The (100) surface of La10Bi4Te4S (P4/mmm) was studied in ML-r²SCAN+rVV10, where its E_surf equals 0.65 J/m2.